Values estimated by a neural network for real and hypothetical materials.

O6Te2Th in Pbcn, no. 60; ML-HSE; estimated band gap: 4.20 eV
Ag3As2FrK2 in R-3m, no. 166; ML-HSE; estimated band gap: 1.65 eV
BaPd6Si4 in P-6m2, no. 187; ML-HSE; estimated band gap: 0.00 eV
AsCd3P in Pmm2, no. 25; ML-HSE; estimated band gap: 0.26 eV
Cu2F30InTl13 in Amm2, no. 38; ML-HSE; estimated band gap: 1.60 eV
Fe3Ga2Mn3O18Sc4 in Cm, no. 8; ML-HSE; estimated band gap: 2.36 eV
BaBiGaO5 in I-4, no. 82; ML-HSE; estimated band gap: 2.22 eV
Ge3Se12Si5 in Ia-3d, no. 230; ML-HSE06+D3; estimated band gap: 2.02 eV
HfO4Pb in Cmmm, no. 65; ML-DD-r²SCANH with spin-orbit coupling; estimated band gap: 2.97 eV
NaBaThNbPo6 in F-43m; ML-HSE; estimated band gap: 0.29 eV
InSbIr3Pt4O18 in P-3m1; ML-HSE; estimated band gap: 0.11 eV
Cl6CsUV in P312, no. 149; ML-HSE; estimated band gap: 2.89 eV